None of the values below was calculated or measured; each is a machine-learned estimate of what the named method would yield. Some random noise has been added.

The surrogate r2SCAN value of the interface segregation energy (referenced to the dopant inside the semiconductor, negative if the best interface site attracts it) for Nb at an interstitial site at an interface site in the MgIn/Si(001) stack (remark: an idealized interface) is -1.5 eV.
The dopant segregation energy for the Li_i defect at an interface site in the CoSi2 (fluorite type)/SiGe(001) stack (remark: an idealized interface), according to surrogate r2SCAN, is -1.0 eV.
Using surrogate r2SCAN, we find that the minimum segregation energy (interface minus semiconductor interior, at the most favourable site) for a substitutional Sb atom at the junction of NbGe2 and Si(110) (remark: an idealized interface) is about -1.03 eV.
The surrogate r2SCAN value of the bulk-to-interface transfer energy (dopant energy at the best interface site minus that in the semiconductor) for one In atom in place of a host Si atom located at the Si(111)/Mo3Ge boundary (remark: an idealized interface) is about -1.7 eV.
Going by surrogate r2SCAN, the interface segregation energy (referenced to the dopant inside the semiconductor, negative if the best interface site attracts it) for Na at an interstitial site where ScSi (CrB type) meets Si(111) (remark: an idealized interface) should be 0.3 eV.
Surrogate r2SCAN best-site segregation energy for one Fe atom in an interstitial position at an interface site in the HfGe (FeB type)/Si(110) stack (remark: an idealized interface): -2.59 eV.
For substitutional Si on the Ge site at the interface of Ni2Si (Co2Si type) on Ge(001) (remark: an idealized interface), the surrogate r2SCAN interface segregation energy is -0.32 eV.
The surrogate r2SCAN data give the interfacial dopant segregation energy for an interstitial Zr atom at the junction of amorphous Tm0.7Al0.3O0.91N0.39 and SiGe3(001) (remark: an idealized interface; a learned potential made the glass) as -6.60 eV.
Within surrogate r2SCAN, the best-site segregation energy for one In atom in place of a host Si atom at the interface of Ru (hcp) on Si(110) (remark: an idealized interface) comes to -0.9 eV.
For a system consisting of the Ta_i defect at the buried interface of NbB-covered Si(001) (remark: an idealized interface), the surrogate r2SCAN bulk-to-interface segregation energy is about -3.09 eV.
The segregation energy (final minus initial energy as the dopant leaves the semiconductor interior for the best interface site) that surrogate r2SCAN assigns to S on a host lattice site placed at the LaGe-on-Ge(110) interface (remark: an idealized interface) is -4.02 eV.
System: a single Sc interstitial at the Ge(110) face beneath a layer of YSi (CrB type) (remark: an idealized interface); functional: surrogate r2SCAN; segregation energy (minimum dopant energy over interface sites minus its energy within the semiconductor): -1.95 eV.
Result for an interface between Hf5Ge3 (Mn5Si3 type) and SiGe(001) containing an interstitial Li atom (remark: an idealized interface), surrogate r2SCAN level, interfacial dopant segregation energy: about -0.6 eV.
The entry for amorphous ScTaO4 on Si(001) with an extra Hf atom between lattice sites at the interface (remark: an idealized interface; a learned potential made the glass) records the surrogate r2SCAN segregation energy (minimum dopant energy over interface sites minus its energy within the semiconductor) as -3.7 eV.
Surrogate r2SCAN segregation energy per atom (most stable interface position minus a position inside the semiconductor) for an interface between Zn (hcp) and Si(001) containing substitutional In (remark: an idealized interface): -1.32 eV.
We consider the WN/Si(110) interface with the Mg-on-Si substitution (remark: an idealized interface), for which the surrogate r2SCAN interfacial segregation energy is -3.6 eV.
With the surrogate r2SCAN functional, the segregation energy per atom (most stable interface position minus a position inside the semiconductor) for the Pt3Si (cementite type)/SiGe(001) heterointerface hosting In substituting for Si (remark: an idealized interface) works out to -1.5 eV.
